Calculated results with some random noise added

Crystal; System; Functional; Remark; Result
m-hafnium oxide; Zr–Nb defect pair (Zr(Hf)–Nb(Hf)); approximate DFT-HSE06; -; binding energy (positive if they attract) (Nb_Hf(+1) + Zr_Hf(0) → Nb_Hf–Zr_Hf(+1)) 0.37 eV
4H-silicon carbide; Mg–Mg defect pair (Mg(Si)–Mg(Si)); approximate DFT-HSE06; Mg_Si–Mg_Si can rearrange into a lower defect; transition level above valence band (-2/-3) 1.48 eV